Estimated by a model fitted to DFT

1. wurtzite GaN, complex of a vacancy on the Ga site and a N interstitial: surrogate HSE06 charge-neutral pair binding energy 4.8 eV